a-B22Fe69Ni9; ML-r2SCAN meta-GGA (remark: a learned potential made the glass); E_form 0.01 eV atom⁻¹
β-Al1.5In0.5O3/β-Al1.25In0.25Ga0.5O3 heterojunction, strained to β-Al0.75In0.5Ga0.75O3 (−201); an ML model of a dielectric-dependent hybrid + SOC (remark: this method failed a lab check); valence band offset ΔE_v (positive if lower in β-Al1.25In0.25Ga0.5O3) 0.03 eV
amorphous Al48Ga18Y17Bi17 oxide; ML-r2SCAN meta-GGA (remark: a learned potential made the glass); static dielectric constant ε_0 13.5
MoPBr (P-3m1); ML-r2SCAN+rVV10; electron effective mass 0.73 m0
Bi2GeTe4(11-23) slab (R-3m, no. 166), from the bulk band edges; ML-r2SCAN+rVV10; VBM depth below vacuum 4.85 eV
NiTi2O10P2(100) slab (P2_1/c, no. 14), from the bulk band edges; ML-r2SCAN meta-GGA; VBM depth below vacuum 8.54 eV
Ba2As4InBi3 (P-4m2, no. 115); ML-r2SCAN+rVV10; estimated band gap E_g 0.00 eV
ordered CdSe0.25S0.75(102) slab (I-42m, no. 121); ML-r2SCAN+rVV10; VBM depth below vacuum 6.19 eV
Mo6In7 (I4/mmm), (001) surface; an ML model of the study of adsorption in HSE06+D4 (starting from r2SCAN's structures); E_ads of CO (HSE06+D4) -0.48 eV
Zr2HfSiC2 (P4mm, no. 99); ML-r2SCAN meta-GGA; G 116 GPa
WRh2B6(30-34) slab (P6_3/mmc, no. 194); ML-r2SCAN meta-GGA; vacuum work function 4.96 eV
Fe2Cr14N21O3 (Cmmm, no. 65); ML-r2SCAN meta-GGA; plasma frequency 1.70 eV
ZnPrKTe3 (P2/m, no. 10); ML-r2SCAN+rVV10, without spin-orbit coupling, averaged at 300 K, over all directions; mean hole effective mass m_h* 0.58 m0
Cu2Zr6Sr11O24 (P2_1, no. 4); ML-HSE06 hybrid DFT; optical dielectric constant 3.73
Nd2NiMnO6 (P21/c), at 300 K; ML-r2SCAN+U; κ_lat without phonon-isotope scattering 6.2 W/m-K
NiMgLi8(001) slab (P4mm, no. 99); ML-r2SCAN meta-GGA; *H2O adsorption energy ΔE from r2SCAN -0.69 eV